Estimated by a model fitted to DFT

Ge (space group Fd-3m), vacancy-mediated Cr diffusion, diamond-cubic, on Ge's site, paired with a vacancy of Ge, charge +1 | ML-estimated r2SCAN | migration barrier 1.07 eV